Properties predicted by machine learning for real and hypothetical materials (not simulated directly).

- Th8B2N5 in P4_2/mnm: ML-DFT (r2SCAN) optical absorption per unit volume of a small spherical particle in water between 400 and 700 nm 25.8 μm²/μm³
- CuCoGeS4 in Cc: ML-DFT (r2SCAN) average phonon frequency 239 cm⁻¹
- Cu2HfO4 in R-3m: ML-r²SCAN+rVV10 density 7.19 g/cm3
- Ni5CuGe in C2/c: ML-DFT (r2SCAN) optical absorption per unit volume of a small spherical particle in water between 400 and 700 nm 18.9 μm²/μm³
- Ga4AsP3 in I-43m, Ni on Ga's site: ML-r²SCAN, against HSE06's band edges ionization energy of the deepest defect level, measured from the nearer band edge 0.60 eV
- TeSi4Br2 in P-3m1: ML-hybrid DFT (HSE06) bandgap calculated with spin–orbit coupling (SOC) 0.98 eV
- Pt2AuSn in P4/mmm: ML-DFT (r2SCAN) interband imaginary permittivity ε″ at 1.5 eV 21.8
- HfCoNiBa in F-43m: ML-DFT (r2SCAN) wavelength of the dip in R(λ) 460 nm
- Ca5MgNi2Sn6Sb2Pt8 in C2/m: ML-DFT (r2SCAN) ratio of bulk to shear moduli (K/G) 3.23
- sodium(111) grown on antimony(0001): ML-r²SCAN+rVV10 contact potential Vc -1.59 eV
- P4/nmm HfSiS(001) on Pm-3m SrTiO3(110): ML-r²SCAN+rVV10 minimum distance across the interface d_min 2.44 Å
- Rb3Cr(PO4)2 in C2/m: ML-r²SCAN+U shifted to the HSE06 gap direct optical absorption onset E_onset at 1 μm⁻¹ 5.09 eV
- Li2TeI6 in P-31m: ML-r²SCAN+rVV10 shifted to the HSE06 gap refractive index in the long-wavelength limit 2.69
- YNbB4 in Pbam: ML-DFT (r2SCAN) θD 866 K
- orthorhombic samarium cobaltite: ML-r²SCAN+U elastic modulus c66 123.8 GPa
- Ba4HfMgTaAl in Amm2: ML-DFT (r2SCAN) ρλ product along the best axis 28.6 ×10⁻¹⁶ Ω m²
- CoTcRu5Rh in P4/mmm: ML-DFT (r2SCAN) mean-field ordering temperature 305 K
- aluminum(100) deposited on chromium nitride (100): ML-r²SCAN+rVV10 with HSE06 band edges (remark: this method failed a lab check) hole barrier height 1.09 eV
- VTiSbAs in P6_3mc: ML-DFT (r2SCAN) elastic modulus c33 168 GPa
- Sc3AuC2 in P6_3/mmc: ML-DFT (r2SCAN) incompressibility K 116 GPa
- Y2Fe3Ge3HRh in P-3m1: ML-DFT (r2SCAN) incompressibility K 112 GPa
- Na2GeSe2S in Cmc2_1: ML-r²SCAN+rVV10 Young's modulus 26.4 GPa
- Ti3Ir in Immm: ML-DFT (r2SCAN) interband imaginary permittivity ε″ at 0.75 eV 46.5
- CsAgH2Cl4 in I222: ML-r²SCAN+SOC spin-splitting energy ΔE (VB) 8.84 meV